Estimates, from a fitted model

Columns: ML-estimated electronic dielectric constant; ML-estimated microhardness [GPa]; ML-estimated mean atomic volume [Å³]; ML-estimated enthalpy of formation [eV/atom]; ML-estimated Debye θ [K]
Al0.8In0.2As | 8.6 5.3 23.6 -0.53 350
Pb₂YMg₂F₁₅ | 2.12 2.87 14.18 -3.01 280
HgNa₄As₂ | 6.4 1.67 27.8 -0.46 200
Cr2Si3 | 27.5 11.1 12.09 -0.27 770
Ba2Sr2Fe12O22 | 4.55 5.9 13.57 -2.07 430
CsFe2Co9S14 | 11.4 4.77 16.87 -0.62 340
Si0.75Ge0.25Bi12O20 | 5.7 3.65 15.63 -1.43 240
KSeF5 | 2.15 0.85 16.50 -2.17 200